These calculated values have been blurred a little, so none is exact.

If you need the metastable transition level ε(5+/4+) measured down from the CBM for O-site N complexed with H in an interstitial position in c-In2O3 (remark: N_O–H_i(+4) may not be converged), approximate HSE06 gives 2.60 eV.
In approximate HSE06, the metastable transition level ε(0/1-) measured down from the CBM associated with interstitial H in zinc-blende CdTe (F-43m) is 0.9 eV.
Approximate HSE06 puts the metastable transition level ε(1+/0) measured down from the CBM for Al on Ti's site in tetragonal SrTiO3 (I4/mcm) (remark: sensitive to the host's soft mode; the perfect host can distort, which the reference lacks) at 2.8 eV.
Evaluating the metastable transition level ε(4+/3+) measured down from the CBM for La-site Hf complexed with O-site N in A-La2O3 with approximate HSE06 gives about 3.64 eV.
The metastable transition level ε(3+/2+) measured down from the CBM that approximate HSE06 assigns to C on O's site next to a vacancy of O in bixbyite In2O3 (Ia-3) is about 0.3 eV.
Method: approximate HSE06; property: metastable transition level ε(1-/2-) measured down from the CBM; structure: Zr-site Mg complexed with Zr-site Y in baddeleyite (ZrO2); value: about 3.3 eV.
The approximate HSE06 number for the metastable transition level ε(6+/5+) measured down from the CBM of O-site C complexed with O-site C in ordered Hf0.5Zr0.5O2 (Pc, modeled as an ordered alloy) (remark: the host may rearrange around C_O–C_O(+6); C_O–C_O(+6) may not be converged; a level of C_O–C_O may be missing) is 2.5 eV.
The approximate HSE06 result for the metastable transition level ε(0/1-) measured down from the CBM of O-site N in ordered Hf0.5Zr0.5O2 (Pc, modeled as an ordered alloy) is 3.79 eV.
Entry for Be on Ga's site next to S on O's site in β-Ga2O3 (C2/m): approximate HSE06 metastable transition level ε(1+/0) measured down from the CBM = about 2.02 eV.
The table lists the approximate HSE06 metastable transition level ε(4+/3+) measured down from the CBM for N-site C complexed with Al-site Ti in wurtzite AlN (remark: C_N–Ti_Al(+4) may not be converged) as about 5.42 eV.
